Machine-learning estimates, not calculations

rutile GeO2 [P42/mnm], nearest-neighbor pair of interstitial Co and Sb in place of one Ge atom
functional: estimated HSE06
energy lowering upon pairing, Sb_Ge(+1) + Co_i(+1) + 2 e⁻ → Sb_Ge–Co_i(0): -0.15 eV

4H-SiC, Pt_Si substitutional defect in the first coordination shell of a single Ti atom replacing Si
functional: ML-HSE06
binding energy (positive if they attract) (between neutral defects): 0.19 eV

HfZrO4 [Pc], interstitial H directly beside Cd on the Zr sublattice, an ordered alloy
functional: estimated HSE06
binding energy (positive if they attract) (between neutral defects): 4.83 eV

diamond, Te on C moving with a neighbouring V_C with charge -2
functional: ML-predicted r2SCAN
activation energy for migration: 9.95 eV

ceria (CeO2) [Fm-3m], Zr_Ce-Cl_i pair
functional: ML-estimated HSE06
binding energy in the neutral charge state: 0.66 eV

β-Ga2O3, Ta_Ga bound to a nearest-neighbour Ga vacancy, q = -1
functional: ML-predicted HSE06
hopping barrier for long-range diffusion: 2.79 eV

alpha-quartz SiO2 [P3221], complex of substitutional Fe on the Si sublattice and a K atom at an interstitial site
functional: estimated HSE06
binding energy of the complex formed via Fe_Si(-1) + K_i(+1) → Fe_Si–K_i(0): 1.28 eV

zinc-blende AlAs, Sn in interstitial configuration in the +2 charge state
functional: ML-estimated r2SCAN
migration barrier: 1.31 eV